Machine-learning estimates, not calculations

compound  space group  system  method  migration barrier [eV]
3C-CSi  F-43m  bismuth diffusing interstitially, q = -1  ML-estimated hybrid DFT (HSE06)  1.87
wurtzite GaN  P63mc  silicon diffusing interstitially, q = 0  ML-estimated DFT (r2SCAN)  1.23
fcc Pt  Fm-3m  diffusion of the Ta_Pt-V_Pt complex  ML-DFT (r2SCAN)  1.35
ZrO2  P42/nmc  He migration by the interstitial mechanism, tetragonal, charge 0  estimated DFT (r2SCAN)  1.18
GaSb  F-43m  Ge migration by the vacancy mechanism, zinc-blende, on Ga's site, paired with a vacancy of Ga, charge 0  ML-hybrid DFT (HSE06)  1.66
bixbyite O3Sc2  Ia-3  antimony diffusing interstitially, q = +1  ML-estimated DFT (r2SCAN)  1.22
diamond-cubic C  Fd-3m  diffusion of the Be_C-V_C complex, q = -1  estimated DFT (r2SCAN)  4.7
tetragonal OSn  P4/nmm  molybdenum diffusing interstitially, q = +3  ML-DFT (r2SCAN)  1.26